Estimates, from a fitted model

# ML-estimated thermal conductivity [W m⁻¹ K⁻¹]; ML-estimated Debye temperature θ_D [K]; ML-estimated formation enthalpy per atom [eV/atom]
AlTi5S8 = 1.85, 430, -1.5
Bi6Al2Ba5 (No. 55) = 0.73, 148, -0.9
BaBr0.9Cl0.1I = 0.65, 158, -2.4
Li2CoSi = 27.3, 492, -0.34
N3PO6 = 2.47, 249, -0.65
PdK4Cl6 = 0.97, 198, -1.8
BeB1.97Te0.03O4 = 22.4, 972, -2.8
AlSiTe3 = 1.24, 190, -0.37
PtTmAs2 = 8.2, 240, -1.0